At the ML-r²SCAN+U level, V4CaO6 [P21/m] shows a bulk elastic modulus of 170 GPa.
According to ML-r²SCAN+rVV10, glassy La0.64Al0.2Ti0.16O1.58 (remark: a learned potential made the glass) has a formation energy per atom of -3.61 eV per atom.
At the ML-DFT (r2SCAN) level, GaSc7Ca2 [P-4m2] shows a predicted band gap of 0.00 eV.
According to ML-DFT (r2SCAN), Sr2Ge2Si [P41212] has a bulk elastic modulus of 47.2 GPa.
According to ML-r²SCAN+rVV10, Ba2B [P-3m1] has an E_form of -0.06 eV per atom.
According to ML-r²SCAN+rVV10, Sc3CeK4S8 [R-3m] has an electron effective mass of 0.80 m0.
According to ML-hybrid DFT (HSE06), Zn5Ti6Ta6O29(OH) [P1] has a predicted band gap of 1.79 eV.
According to ML-r²SCAN+rVV10, BiBa3Sb2 [Immm] has a predicted band gap of 0.00 eV.
At the ML-r²SCAN+rVV10 level, ScZrYGeSe7 [Cmc21] shows a hole eff. mass of 0.66 m0.
At the ML-DFT (r2SCAN) level, Pt6SnTi5Ca15 [C2/c] shows a ħω_p of 1.29 eV.
According to ML-DFT (r2SCAN), V7IrEu12O32 [P-1] has a modulus of rigidity of 71 GPa.
According to an ML model of a dielectric-dependent hybrid with spin–orbit coupling, the KNbO3/PbTiO3 heterojunction, pseudomorphic on Ba0.5Sr0.5TiO3(001) (remark: this method failed a lab check) has a VBO (KNbO3 relative to PbTiO3) of -1.07 eV.